* Ba2Zn6V3 (P-62m): ML-r2SCAN maximum plasma frequency 2.47 eV
* CaGeS2 (Pm): ML-r²SCAN and r²SCAN+rVV10 normal-incidence reflectance below the band gap 0.255
* Pt2TiAl (Pmmn): ML-r2SCAN mean imaginary part of the interband dielectric function from 800 to 2500 nm 31.1
* TiN(001) on TiAl-ended Ti3AlN(111): ML-r²SCAN+rVV10 (remark: this method failed a lab check) equilibrium contact angle 58 degrees
* CaAuF5 (P-42m): ML-r²SCAN+U predicted direct-gap volume deformation potential aV -0.04 eV
* Ba3S2At2 (C2/m): ML-r²SCAN shifted to the HSE06 gap + SOC direct-transition absorption coefficient α(589 nm) 0.0 per μm
* Sn2GeSb2 (R-3m), neutral vacant Sb site, Sb-rich: ML-r2SCAN unrelaxed formation energy E_f 1.25 eV
* ScPt9Ga2 (P4/mmm): ML-r2SCAN smallest eigenvalue of the unscreened plasma frequency tensor 3.71 eV